# Surrogate-model predictions

1. InSiAgTe10S3 in No. 2, Mg_In center: ML-HSE06 (remark: further charges may be stable) (0/-) defect level above the top of the valence band 0.05 eV
2. molybdenum telluride (MoTe2) in No. 194, Ta_Mo center: ML-HSE06 (remark: further charges may be stable) (0/-) defect level above the top of the valence band 0.18 eV
3. CsHoHgTe3 in Cmcm, Li on Hg's site: ML-r2SCAN+rVV10 with HSE06 band edges (remark: further charges may be stable; 4f levels left out) (0/-) defect level above the top of the valence band 0.04 eV
4. half-Heusler RuTaSb, Ge_Sb center: ML-r2SCAN with HSE06 band edges (remark: further charges may be stable) (0/-) defect level above the top of the valence band 0.00 eV